Estimates for ideal, clean interfaces

ML-estimated r2SCAN+rVV10 gives a Ta5N6(0001) (P63/mcm)/MoTe2(0001) (P63/mmc) junction (remark: this method failed a lab check: work of separation) a W_sep of 1.29 J/m2. ML-estimated r2SCAN+rVV10 predicts that a ZrPtGe(001) (Pnma)/Nb3B2(100) (P4/mbm) junction has a W_sep of 3.62 J/m2. ML-estimated r2SCAN+rVV10 gives a MnTiO3(01-12) (R-3)/WO3(001) (P4/nmm) junction a W_sep of 0.88 J/m2. ML-estimated r2SCAN+rVV10 gives a La(100) (Fm-3m)/LaNbO4(110) (C2/c) junction (remark: this method failed a lab check: work of separation) a W_sep of 1.23 J/m2. ML-estimated r2SCAN+rVV10 predicts that an Ag(111) (Fm-3m)/ZrPtGe(101) (Pnma) junction has a W_sep of 2.19 J/m2. ML-estimated r2SCAN+rVV10 predicts that Ce(111) on LiTaO3(10−10) (lithium niobate structure) (remark: this method failed a lab check: a work of adhesion's change between two substrates) has a W_sep of 1.86 J/m2. ML-estimated r2SCAN+rVV10 gives a SrNb4O6(001) (P4/mmm)/MgSiAs2(101) (I-42d) junction (remark: this method failed a lab check: work of separation) a W_sep of 1.13 J/m2. ML-estimated r2SCAN+rVV10 predicts that Na(110) on tetragonal zirconia-structured ZrO2(001) (remark: this method failed a lab check: a work of adhesion's change between two substrates) has a W_sep of 0.75 J/m2. ML-estimated r2SCAN+rVV10 gives a Co2FeAl(110) (Fm-3m)/BaCu4S3(011) (Cmcm) junction (remark: this method failed a lab check: work of separation) a W_sep of 2.12 J/m2. ML-estimated r2SCAN+rVV10 gives Im-3m W(110) on I4/m CsAgO(110) (remark: this method failed a lab check: work of separation) a W_sep of 0.72 J/m2. ML-estimated r2SCAN+rVV10 predicts that a Ru(0001) (P63/mmc)/AuSn4(110) (Ccce) junction has a W_sep of 2.62 J/m2. ML-estimated r2SCAN+rVV10 predicts that a TiSe2(0001) (P-3m1)/PaAs(100) (Fm-3m) junction has a W_sep of 1.18 J/m2. ML-estimated r2SCAN+rVV10 gives a Rh(100) (Fm-3m)/Ca(110) (Fm-3m) junction a W_sep of 3.27 J/m2. ML-estimated r2SCAN+rVV10 gives a Pt2Si(101) (I4/mmm)/SrIn2O4(001) (Pnma) junction (remark: this method failed a lab check: work of separation) a W_sep of 1.5 J/m2. ML-estimated r2SCAN+rVV10 predicts that a RbI(110) (Fm-3m)/Sr3BiN(110) (Pm-3m) junction has a W_sep of 0.57 J/m2. ML-estimated r2SCAN+rVV10 predicts that a RbErO2(0001) (R-3m)/SnS(100) (Pnma) junction has a W_sep of 0.22 J/m2. ML-estimated r2SCAN+rVV10 gives a CrB4(101) (Pnnm)/Ir3Si(110) (I4/mcm) junction a W_sep of 4.91 J/m2. ML-estimated r2SCAN+rVV10 predicts that a K2HgO2(001) (I4/mmm)/HgCdTe2(100) (P-4m2) [zincblende (110)] junction has a W_sep of 0.25 J/m2. ML-estimated r2SCAN+rVV10 predicts that Pm-3m SrHg(100) on I4/m Zr5Te4(110) has a W_sep of 1.11 J/m2. ML-estimated r2SCAN+rVV10 gives a GaAs(100) (F-43m)/K2Te(110) (Fm-3m) junction a W_sep of 0.73 J/m2. ML-estimated r2SCAN+rVV10 predicts that P42/mnm RuO2(101) on Fm-3m Ir(111) has a W_sep of 2.41 J/m2. ML-estimated r2SCAN+rVV10 predicts that a RhSi(110) (P213)/CuInSe2(110) (I-42d) junction (remark: this method failed a lab check: work of separation) has a W_sep of 1.19 J/m2. ML-estimated r2SCAN+rVV10 gives a ZnS(110) (F-43m)/HfS2(0001) (P-3m1) junction a W_sep of 0.21 J/m2. ML-estimated r2SCAN+rVV10 gives a NdB6(111) (Pm-3m)/YPd3(111) (Pm-3m) junction a W_sep of 3.18 J/m2.